Machine-learning estimates, not calculations

Crystal & Functional & Remark & Work of separation W_sep [J/m2] \\
\hline
film of R-3c sodium nitrate (0001) on P-3m1 tin diselenide (0001) & ML-predicted r2SCAN+rVV10 & - & 0.2 \\
platinum(001) bonded to zirconium monosilicide (111) & ML-predicted r2SCAN+rVV10 & this method has passed no lab check, and failed one on pairs that react & 5.1 \\